ML estimates for known or invented materials.

[ML-r²SCAN] Y2Ru3Zn (space group R-3m), (20-25) surface: electron work function = 3.4 eV